Estimated by a model fitted to DFT

Calculations on a copper atom at an interstitial site next to interstitial nickel in c-Si with surrogate HSE06 yield a binding energy (positive if they attract) (between neutral defects) of 0.18 eV.

With estimated HSE06, we obtain for the nearest-neighbour pair of a single Zr atom replacing Si and the Mg_Si substitutional defect in beta-Si3N4 in P63/m a binding energy (positive if they attract) (Mg_Si(-2) + Zr_Si(0) → Mg_Si–Zr_Si(-2)) of 0.06 eV.

Calculations on interstitially diffusing Br, q = -1 in CdTe in F-43m (zinc-blende) with surrogate r2SCAN yield a migration barrier of 0.82 eV.

Calculations on a single Cu interstitial immediately neighbouring the Be_Zr substitutional defect in monoclinic ZrO2 with surrogate HSE06 yield a binding energy of the +2 complex of 1.41 eV.

With ML-HSE06, we obtain for the W_Y substitutional defect and the Se_O substitutional defect on neighbouring sites in bixbyite Y2O3 a binding energy (positive if they attract) (between neutral defects) of 1.04 eV.

Calculations on Lu on In's site next to Y on Ga's site in In0.5Ga0.5As, with In and Ga in alternate (001) planes (the real alloy is mostly random) with surrogate HSE06 yield a charge-conserving binding energy for Lu_In(0) + Y_Ga(0) → Lu_In–Y_Ga(0) of -0.04 eV.

Calculations on the Cu_Mo-La_Mo complex in 2H-MoS2 in P63/mmc with ML-HSE06 (remark: shallow levels aren't counted) yield a -1/-2 charge-state transition energy above the VBM of 0.74 eV.

With ML-predicted HSE06, we obtain for a Li atom occupying a Hf site next to a Mn atom at an interstitial site in m-HfO2 a stabilization energy of the pair in Li_Hf(-3) + Mn_i(+2) → Li_Hf–Mn_i(-1) of 2.97 eV.